lanthanum oxyfluoride [Pnma] / ML-r2SCAN meta-GGA / vibrational free energy at 200 K: 29.4 meV per atom